# Predictions of a model fitted to DFT for possibly hypothetical materials (not calculations)

[ML-DFT (r2SCAN)] hexagonal Ca4Mg3F14 in P-62m: static dielectric constant = 11.2
[ML-r²SCAN+D3] amorphous As24Ge10S66 (remark: a learned potential made the glass): ΔE_form = -0.12 eV per atom
[ML-DFT (r2SCAN)] C8H5BrO4 in P-1: rigidity modulus = 6.3 GPa
[ML-DFT (r2SCAN)] orthorhombic CaPd5P2 in Immm: K0 = 134 GPa
[ML-DFT (r2SCAN)] tetragonal Zn11In2Pd9Pt2Rh8 in P4/mmm: rigidity modulus = 62 GPa
[ML-r²SCAN+rVV10] glassy In8Se19Te73 (remark: a learned potential made the glass): mass density ρm = 5.61 g/cm3
[ML-r²SCAN+rVV10] monoclinic K2N2Te in C2/c: CBM effective mass = 1.34 m₀
[ML-DFT (r2SCAN)] monoclinic Pt2ZnMo2O8 in P21/c: estimated energy band gap = 0.69 eV
[ML-DFT (r2SCAN)] Zr3Mo4H2C2 in Pmmn, (010) surface: γ_surf = 1.99 J/m²
[ML-DFT (r2SCAN)] Sc4Mg5Hf in P4/mmm: estimated energy band gap = 0.00 eV
[ML-DFT (r2SCAN)] monoclinic MgBYS2Se2 in C2: estimated energy band gap = 2.05 eV
[ML-RPBE] tetragonal Ca3Fe2O7 in I4/mmm, (001) surface plane: H adsorption energy (RPBE) = -1.27 eV
[ML-DFT (r2SCAN)] glassy Al0.37Si0.34Sc0.21La0.08OxNy (N/(N+O) = 0.11) (remark: a learned potential made the glass): estimated electronic band gap taking tail states into account = 3.56 eV
[ML-r²SCAN+rVV10] N-terminated Ta2N (0001) (ε-Fe2N type) covered by CuPd (110) (remark: this method failed a lab check): interfacial work of separation = 2.16 J/m²
[ML-DFT (r2SCAN)] rhombohedral CoMn3Cr8S16 in R3m: hole eff. mass = 3.4 m₀
[ML-r²SCAN+rVV10 with HSE06 band edges] film of CoSn (10-10) on GeSb2Te4 (0001), coincidence cell 2 (remark: this method failed a lab check): Ec − EF at the interface = 0.10 eV
[ML-DFT (r2SCAN)] Rh host with Y solute at T = 600 K: free energy of grain boundary segregation = -1.20 eV
[ML-r²SCAN and r²SCAN+rVV10] monoclinic ScYSe3 in P21/m: electronic dielectric constant = 7.18
[ML-hybrid DFT (HSE06)] orthorhombic ordered MgTe0.8S0.2 in Immm, (105) surface plane, from the bulk band edges: ionisation energy = 4.95 eV
[ML-DFT (r2SCAN)] rhombohedral Sc4CuAgGa2 in R-3m: Drude plasma frequency = 3.36 eV
[ML-DFT (r2SCAN)] Na5La4Si4O16F in I-4: enthalpy of formation = -3.17 eV per atom
[ML-DFT (r2SCAN)] trigonal Th3Sc5U2Si15Cl5 in P-31m: estimated energy band gap = 0.00 eV
[an ML model of a learned potential] amorphous Ta69Si24Sc7 oxide: ρ_mass = 5.49 g/cm3
[ML-r²SCAN+rVV10 with HSE06 band edges] Fm-3m NbN(100) on Pnma LaAsTe(101) (remark: this method failed a lab check): Ec − EF at the interface = 0.10 eV
[ML-DFT (r2SCAN)] orthorhombic Rb2SnO2S in Cmcm: static dielectric constant = 8.7
[ML-r²SCAN+rVV10] Ca(001) on NaTaO3(120) (orthorhombic perovskite structure) (remark: this method failed a lab check): interfacial work of separation = 1.48 J/m²
[ML-r²SCAN+rVV10] monoclinic RbTl2LaSeS2 in P21/m: hole eff. mass = 0.75 m₀
[ML-r²SCAN+rVV10] monoclinic Cr3Ni7 in C2/m, (101) surface plane: γ_surf = 2.88 J/m²
[ML-DFT (r2SCAN)] EuTi7Nb3Fe11 in P-4m2, (001) surface: work function = 2.48 eV
[ML-r²SCAN+rVV10, quasi-harmonic to first order] monoclinic C24H14 in P21/c: mean linear thermal expansion coefficient at 300 K from r2SCAN = 21.4 ×10⁻⁶ K⁻¹
[ML-hybrid DFT (HSE06)] monoclinic K3Sr8Bi6Pt2Au3 in P2/c: estimated energy band gap = 0.57 eV
[ML-DFT (r2SCAN)] W6CrNi in Pm-3, (111) surface: work function = 4.29 eV